Estimates, from a fitted model

ML-estimated volume per atom [Å^3]:
ThPo 29.6
PuKBr₄O₄ 25.0
NpSi₂ (neptunium silicide) 18.50
Mo₄ThLaRbO₁₆ 15.37
Pu₃Ge (plutonium germanide) 23.3
RbUFeO₆ (rubidium uranium iron oxide) 15.99
Np-Ru-Al compound Np₆Ru₄Al₄₃ 17.41
NpClO 18.42
ThRbCuSe₃ (thorium rubidium copper selenide) 28.8
NpCuPH₂O₇ 11.99
Na₄UC₈Nb₆O₁₀ 12.34
Np₀.₆U₀.₄O (neptunium uranium oxide) 15.08
Fe2Ge2U0.7Yb0.3 16.17
Re₄AmC₁₄Br₃O₁₄ 18.81
CaRa₂HOF₅ 16.51
Br₄Pr₃S₄U 26.2